# Neural-network predictions for possibly hypothetical materials

[ML-r2SCAN] ordered Sr0.5Ca0.5EuErO4 [Pnma], 300 K: isotopically pure lattice thermal conductivity = 2.39 W/(m K)
[ML-r2SCAN+D4] K3Bi2I6Br3 [Cc], temperature: 300: mean lattice thermal conductivity with one isotope of each element at 300 K by the Boltzmann equation in r2SCAN = 0.240 W/(m K)
[ML-r2SCAN] potassium metavanadate (KVO3) [I41/acd], 300 K: isotopically pure lattice thermal conductivity = 1.10 W/(m K)
[ML-r2SCAN+U] BiCu2O2(PO4) [Pnma], 300 K: isotopically pure lattice thermal conductivity = 2.46 W/(m K)